ErSi on 6H-SiC(0001) by ML-r2SCAN → interface energy 2.04 J m⁻²
AlP(001) contacted by BaSi6 by ML-r2SCAN → interface energy -0.15 J m⁻²
AlN(0001) contacted by CaSi by ML-r2SCAN → interface energy 1.66 J m⁻²
3C-SiC(110) contacted by TaB by ML-r2SCAN → interface energy 2.96 J m⁻²
Si(001) contacted by Zr2Rh by ML-r2SCAN → interface energy -0.59 J m⁻²
c-BN(110) contacted by Fe by ML-r2SCAN → interface energy 5.07 J m⁻²
InAlP2(001) contacted by PtCoO2 by ML-r2SCAN → interface energy -2.99 J m⁻²
c-BN(110) contacted by Pt5Ga3 by ML-r2SCAN → interface energy 3.56 J m⁻²